These calculated values have been blurred a little, so none is exact

Formula	Space group	System	Functional	Result
wurtzite GaN	-	nearest-neighbor pair of substitutional Sn on the Ga sublattice and C replacing a Ga atom	approximate HSE06	energy released by the reaction C_Ga(+1) + Sn_Ga(+1) → C_Ga–Sn_Ga(+2) -0.08 eV
β-Si3N4	P63/m	nearest-neighbor pair of an Al_Si substitution and substitutional Al on the Si sublattice	approximate HSE06	binding energy (positive if they attract) (between neutral defects) -0.05 eV
sapphire (Al2O3)	-	F occupying one O site and substitutional La on the Al site side by side	approximate HSE06	association energy for F_O(+1) + La_Al(+1) → F_O–La_Al(+2) 0.1 eV